Machine-learning estimates, not calculations

surrogate r2SCAN+rVV10 predicts that cubic InTe(110) grown on tetragonal LaCuOSe(100) (remark: this method failed a lab check: work of separation) has a W_sep of 0.67 J/m^2.

surrogate r2SCAN+rVV10 predicts that rhombohedral CaSnF6(01-12) grown on orthorhombic MgB7(001) has a W_sep of 2.28 J/m^2.

surrogate r2SCAN+rVV10 gives the cubic perovskite-type SrVO3(110)/Ta(110) interface (remark: this method has passed no lab check, and failed one on pairs that react) a W_sep of 2.75 J/m^2.

surrogate r2SCAN+rVV10 gives Cmcm CrB(010) on Pa-3 PdSb2(100) a W_sep of 2.6 J/m^2.

surrogate r2SCAN+rVV10 gives cubic LaH2(111) grown on cubic ZnSe(111)A (remark: this method failed a lab check: work of separation) a W_sep of 1.33 J/m^2.

surrogate r2SCAN+rVV10 gives trigonal HfSe2(0001) grown on trigonal MgBr2(0001) a W_sep of 0.22 J/m^2.

surrogate r2SCAN+rVV10 gives tetragonal ZnGeAs2(100) grown on orthorhombic CaZrO3(010) a W_sep of 1.15 J/m^2.

surrogate r2SCAN+rVV10 gives trigonal SrMg2Bi2(0001) grown on rhombohedral Y6WO12(10-11) a W_sep of 1.56 J/m^2.